Formula & Theory & Result \\
\hline
In0.8125Ga0.1875As0.5P0.5–InxAl1−xAs (x = 0.6875) heterointerface on a (001) InP substrate & ML-HSE06 with spin–orbit coupling & estimated energy gap of In0.8125Ga0.1875As0.5P0.5 0.93 eV \\
InxGa1−xAs (x = 0.6875)–In0.125Ga0.875As0.5P0.5 heterointerface on a (001) AlAs0.875Sb0.125 substrate & ML-HSE06 with spin–orbit coupling & estimated energy gap of In0.6875Ga0.3125As 0.509 eV \\
HgxCd1−xSe (x = 0.4375)–AlAs1−xSbx (x = 0.75) heterointerface on a (001) InAs substrate & ML-HSE06 with spin–orbit coupling & estimated energy gap of Hg0.4375Cd0.5625Se 0.56 eV \\
Si1−xGex (x = 0.1875)–Ga1−xSnx (x = 0.28125) heterointerface on a (001) Ge substrate & ML-HSE06 with spin–orbit coupling & estimated energy gap of Si0.8125Ge0.1875 0.55 eV \\
Ge–Si1−xGex (x = 0.625) heterointerface on a (110) Zn0.8125Cd0.1875S substrate & ML-HSE06 with spin–orbit coupling & estimated energy gap of Ge 0.508 eV \\
AlxGa1−xAs (x = 0.625)–In0.625Al0.3125Ga0.0625P heterointerface on a (001) InP substrate & ML-HSE06 with spin–orbit coupling & estimated energy gap of Al0.625Ga0.375As 1.53 eV \\
InAs1−xPx (x = 0.8125)–InxGa1−xSb (x = 0.0625) heterointerface on a (001) In0.75Al0.25As substrate & ML-HSE06 with spin–orbit coupling & estimated energy gap of InAs0.1875P0.8125 1.07 eV \\
In0.0625Al0.125Ga0.8125N–InxAl1−xN (x = 0.25) heterointerface on a (0001) GaN substrate & ML-HSE06 with spin–orbit coupling & estimated energy gap of In0.0625Al0.125Ga0.8125N 3.21 eV \\
In0.25Ga0.75As0.3125Sb0.6875/Al0.125Ga0.875As0.4375Sb0.5625 on GaSb(001) & ML-HSE06 with spin–orbit coupling & estimated energy gap of In0.25Ga0.75As0.3125Sb0.6875 0.286 eV \\
AlSb–HgxCd1−xS (x = 0.5625) heterointerface on a (001) In0.875Al0.125As substrate & ML-HSE06 with spin–orbit coupling & estimated energy gap of AlSb 1.39 eV \\
InAs1−xPx (x = 0.125)–InAs1−xPx (x = 0.8125) heterointerface on a (001) GaAs substrate & ML-HSE06 with spin–orbit coupling & estimated energy gap of InAs0.875P0.125 0.464 eV \\
Si1−xGex (x = 0.75)–Si1−xGex (x = 0.4375) heterointerface on a (001) Si substrate & ML-HSE06 with spin–orbit coupling & estimated energy gap of Si0.25Ge0.75 0.61 eV \\
In0.6875Al0.3125As0.5625P0.4375–In0.25Ga0.75As0.6875P0.3125 heterointerface on a (110) GaAs substrate & ML-HSE06 with spin–orbit coupling & estimated energy gap of In0.6875Al0.3125As0.5625P0.4375 1.38 eV \\
InxGa1−xAs (x = 0.5625)–AlAs1−xSbx (x = 0.4375) heterointerface on a (110) ZnS0.3125Te0.6875 substrate & ML-HSE06 with spin–orbit coupling & estimated energy gap of In0.5625Ga0.4375As 0.62 eV \\
Cd0.5625Mg0.4375Se0.6875Te0.3125–Hg0.0625Zn0.8125Mg0.125Te heterointerface on a (110) GaSb substrate & ML-HSE06 with spin–orbit coupling & estimated energy gap of Cd0.5625Mg0.4375Se0.6875Te0.3125 1.87 eV \\
ZnxMg1−xSe (x = 0.375)–GaAs1−xPx (x = 0.5625) heterointerface on a (110) InP substrate & ML-HSE06 with spin–orbit coupling & estimated energy gap of Zn0.375Mg0.625Se 2.89 eV \\
GaSb/In0.625Al0.1875Ga0.1875As0.4375Sb0.5625 on InAs0.6875Sb0.3125(001) & ML-HSE06 with spin–orbit coupling & estimated energy gap of GaSb 0.369 eV \\
ZnS1−xSex (x = 0.8125)–AlxGa1−xAs (x = 0.75) heterointerface on a (001) ZnTe substrate & ML-HSE06 with spin–orbit coupling & estimated energy gap of ZnS0.1875Se0.8125 1.37 eV \\
InP–AlxGa1−xSb (x = 0.8125) heterointerface on a (001) InP substrate & ML-HSE06 with spin–orbit coupling & estimated energy gap of InP 1.37 eV \\
InxAl1−xAs (x = 0.625)–ZnxCd1−xSe (x = 0.5) heterointerface on a (001) In0.375Al0.625As substrate & ML-HSE06 with spin–orbit coupling & estimated energy gap of In0.625Al0.375As 1.18 eV \\
AlAs/AlAs0.875Sb0.125 on In0.125Al0.875As(001) & ML-HSE06 with spin–orbit coupling & estimated energy gap of AlAs 1.92 eV \\
Al0.9375Ga0.0625As0.9375P0.0625/Hg0.5Zn0.5S0.625Se0.375 on GaAs(001) & ML-HSE06 with spin–orbit coupling & estimated energy gap of Al0.9375Ga0.0625As0.9375P0.0625 1.99 eV \\
InxGa1−xAs (x = 0.4375)–In0.4375Ga0.5625As0.5Sb0.5 heterointerface on a (001) In0.375Al0.625As substrate & ML-HSE06 with spin–orbit coupling & estimated energy gap of In0.4375Ga0.5625As 0.71 eV \\
In0.125Al0.875As0.5625Sb0.4375–In0.1875Al0.8125As0.375Sb0.625 heterointerface on a (001) GaSb substrate & ML-HSE06 with spin–orbit coupling & estimated energy gap of In0.125Al0.875As0.5625Sb0.4375 1.31 eV \\